Predictions of a model fitted to DFT for materials that may not exist (not first-principles results).

We ran an ML model of the study of adsorption in HSE06 (starting from r2SCAN's structures) on the (30-1) facet of LaYTa2O8 in C2 and found that its adsorption energy of O by HSE06 is 2.70 eV.

When the (110) facet of TaFeIrZn in F-43m is calculated with an ML model of the study of adsorption in HSE06+D4 (starting from r2SCAN's structures), the adsorption energy of OH by HSE06+D4 is -1.56 eV.

When the (100) facet of Au4In2Ge in P-1 is calculated with ML-DFT-r2SCAN, the adsorption energy of S by r2SCAN is -0.53 eV.

When the (110) facet of La3ScIn4Ag9Rh3 in P21/m is calculated with ML-DFT-r2SCAN, the adsorption energy of NH3 by r2SCAN is -0.99 eV.

When the (211) facet of IrSb2O6 in P42/mnm is calculated with ML-RPBE, the adsorption energy of OH by RPBE is 0.26 eV.

When the (11-20) facet of InBO3 in R-3c is calculated with an ML model of the study of adsorption in HSE06 (starting from r2SCAN's structures), the adsorption energy of H by HSE06 is 0.25 eV.

We ran an ML model of the study of adsorption in HSE06+D4 (starting from r2SCAN's structures) on the (210) facet of LiMn2O4 in I41/amd and found that its adsorption energy of S by HSE06+D4 is 0.15 eV.

When the (112) facet of RbScW2O8 in I-4 is calculated with ML-RPBE, the adsorption energy of H by RPBE is 0.75 eV.

We ran ML-DFT-r2SCAN on the (0001) facet of Al2PC in P63/mmc and found that its adsorption energy of CO by r2SCAN is -0.95 eV.

We ran ML-DFT-r2SCAN on the (100) surface of Th3TaC2 in Cmcm and found that its adsorption energy of OOH by r2SCAN is 1.29 eV.

We ran an ML model of the study of adsorption in HSE06 (starting from r2SCAN+rVV10's structures) on the (01-12) surface of Ga2TiN3 in P-3m1 and found that its adsorption energy of S by HSE06 is -0.77 eV.

When the (151) surface of CaAg2Bi2 in Cmcm is calculated with ML-RPBE, the adsorption energy of O by RPBE is 0.23 eV.